Predictions of a model fitted to DFT for possibly hypothetical materials.

| Crystal | Space group | Theory | Remark | Result |
|---|---|---|---|---|
| a-ZrO$_{2}$ with a Mo$_{3}$Ni metal gate | - | ML-r²SCAN | a learned potential made the glass | unrelaxed W$_{sep}$ 2.77 J m-2 |
| LaYF$_{6}$ | P6$_{1}$, hexagonal | ML-r2SCAN+rVV10 | - | CBM effective mass 40 m₀ |